Surrogate-model predictions

With estimated r2SCAN+rVV10, we obtain for I4/mcm CuAl2(211) on Pm-3m RbAu(110) (remark: this method failed a lab check: work of separation) a work of separation per unit area of 1.25 J m⁻².
With estimated r2SCAN+rVV10, we obtain for a film of HoRh(111) [Pm3̄m] on Ir(111) [Fm3̄m] a work of separation per unit area of 4.16 J m⁻².
Calculations on a film of Na₃P(0001) [P6₃/mmc] on InF₃(0001) [R3̄c] with estimated r2SCAN+rVV10 yield a work of separation per unit area of 2 J m⁻².
With estimated r2SCAN+rVV10, we obtain for P63/mmc NiSb(10-10) on Pm-3m HfRu(100) a work of separation per unit area of 2.94 J m⁻².
With estimated r2SCAN+rVV10, we obtain for a film of NiSb(0001) [P6₃/mmc] on Cu₂O(111) [Pn3̄m] (remark: this method failed a lab check: work of separation) a work of separation per unit area of 2.23 J m⁻².
Calculations on a film of Ir₃Si₄(100) [Pnma] on Ti₃AlC(100) [Pm3̄m] with estimated r2SCAN+rVV10 yield a work of separation per unit area of 3.23 J m⁻².
Calculations on Pm-3m Pd3Sn(110) on Pm-3m NbIr3(111) with estimated r2SCAN+rVV10 yield a work of separation per unit area of 3.81 J m⁻².
With estimated r2SCAN+rVV10, we obtain for a film of Pd(110) [Fm3̄m] on ZrH₂(112) [I4/mmm] a work of separation per unit area of 3.78 J m⁻².
Calculations on Li(110) on TiAl-ended Ti3AlN(111) (antiperovskite structure) with estimated r2SCAN+rVV10 (remark: this method has passed no lab check, and failed one on pairs that react) yield an interface separation energy of 1.85 J m⁻².
Calculations on a film of CdAs₂(100) [I4₁22] on CaGe₂O₅(010) [P1̄] with estimated r2SCAN+rVV10 yield a work of separation per unit area of 0.52 J m⁻².
Calculations on a film of ThN(110) [Fm3̄m] on YIr₂(111) [Fd3̄m] with estimated r2SCAN+rVV10 yield a work of separation per unit area of 2.76 J m⁻².
With estimated r2SCAN+rVV10, we obtain for Fm-3m NiSi2(111) on Im-3m K(111) a work of separation per unit area of 1.06 J m⁻².
Calculations on a film of YGe(001) [Cmcm] on Dy(101̄0) [P6₃/mmc] with estimated r2SCAN+rVV10 yield a work of separation per unit area of 1.98 J m⁻².
Calculations on a film of IrO₂(100) [P4₂/mnm] on RbHoS₂(0001) [R3̄m] with estimated r2SCAN+rVV10 (remark: this method failed a lab check: work of separation) yield a work of separation per unit area of 0.53 J m⁻².
With estimated r2SCAN+rVV10, we obtain for a film of CoSi₂(110) [Fm3̄m] on Pt₃Ge(211) [I4/mcm] a work of separation per unit area of 3.69 J m⁻².
Calculations on the Ti(0001)/wurtzite-type GaN(112̄0) interface with estimated r2SCAN+rVV10 (remark: this method failed its lab check) yield an interface separation energy of 3.58 J m⁻².